Properties predicted by machine learning for possibly hypothetical materials (not simulated directly)

Formula	Symmetry	Theory	Remark	Result
amorphous LaGdO3 on GaN	-	ML-r2SCAN with hybrid band edges	a learned potential made the glass; this method failed a lab check	conduction-band offset ΔEc (barrier for electrons) 1.6 eV
Pb2ZnPuO6	C2/m	ML-r2SCAN+U	-	conduction-band effective mass 10 m0
SrW2O2(AsO4)2	Fddd	ML-r2SCAN+U	-	conduction-band effective mass 1.6 m0
Sc5Sn3/SiGe(110) metal-semiconductor junction	-	ML-DFT-r2SCAN	-	interface energy per unit area -0.1 J/m²